compound, symmetry, case, functional, remark, ionization potential [eV]
SrNb3O7N (001), "Cm, No. 8", -, ML-r2SCAN, -, 5.57
PdZn2O4 (010), "Cm, No. 8", -, ML-r2SCAN+U, -, 6.02
LaPr2ScN4, Ima2, (010) surface, ML-r2SCAN+rVV10, 4f levels left out, 2.98
CaF2, P42/mnm, (100) surface, ML-r2SCAN+rVV10, -, 8.91
Ge(PO4)F (011), "Pnma, No. 62", -, ML-r2SCAN, -, 9.17
Bi2(CO3)3 (bismuth(III) carbonate), "I2_13, No. 199", (210)-oriented surface, ML-r2SCAN, -, 7.02
SbAsSn, Pnna, (001) surface, ML-r2SCAN+D4, -, 5.05
KGaS2 (potassium thiogallate), "Pna2_1, No. 33", (010)-oriented surface, ML-r2SCAN, -, 5.09
Mn2ZnS3 (100), "Cmc2_1, No. 36", -, ML-r2SCAN+rVV10, -, 6.28
BiAsS4 (011), "P2_1, No. 4", -, ML-r2SCAN+rVV10, -, 6.15
KCaCl3 (potassium calcium chloride), "Imma, No. 74", (110)-oriented surface, ML-r2SCAN, -, 7.13
PbMg18Hg17S36 (101), "C2, No. 5", -, ML-r2SCAN, -, 5.83
AgPtSbS2 (010), "Cmc2_1, No. 36", -, ML-r2SCAN, -, 4.74
Sr2Al2TlFeP2O12 (010), "C2/m, No. 12", -, ML-r2SCAN, -, 5.27
KBiS3O11 (100), "Pbcm, No. 57", -, ML-r2SCAN+rVV10, -, 8.09
Mg3MoN4, Pmn21, (021) surface, ML-r2SCAN, -, 4.81
NiScIO6 (11-20), "P-31c, No. 163", -, ML-r2SCAN, -, 6.93
CsTiLaO4 (110), "F-43m, No. 216", -, ML-r2SCAN, -, 5.32
LaAuO2 (111), "P2_1/m, No. 11", -, ML-r2SCAN, -, 4.83
K2MnS2 (010), "Ibam, No. 72", -, ML-r2SCAN, -, 3.07
CaGeO3 (calcium metagermanate), "Pmna, No. 53", (001)-oriented surface, ML-r2SCAN+U, -, 6.60
Cs2FeHfO3N (001), "P2_1/m, No. 11", -, ML-r2SCAN+rVV10, -, 1.97
Ba3Li3Co2O8 (010), "P2_12_12, No. 18", -, ML-r2SCAN+U+rVV10, -, 3.94
Sr2NiMoO6 (strontium nickel molybdate), "P-1, No. 2", (011)-oriented surface, ML-r2SCAN, -, 4.77
KRbGa10S16, P4mm, (110) surface, ML-r2SCAN, -, 5.46
Mg6BeZn2Hg3S12, Cc, (010) surface, ML-r2SCAN+rVV10, -, 6.42
ZnInGaAsPS (010), "Cm, No. 8", -, ML-r2SCAN+rVV10, -, 5.46
K2ZrTe3, P21/c, (010) surface, ML-r2SCAN+rVV10, -, 3.70
SrPd2S3 (001), "P2_1/m, No. 11", -, ML-r2SCAN+rVV10, -, 3.52
SiAsTe (121), "Pnna, No. 52", -, ML-r2SCAN+rVV10, -, 5.37
ordered Mg0.8Cd0.2Se (210), "I-4, No. 82", -, ML-r2SCAN+rVV10, -, 6.40
Ag2ZnSiSe3S, Pmn21, (010) surface, ML-r2SCAN+rVV10, -, 5.30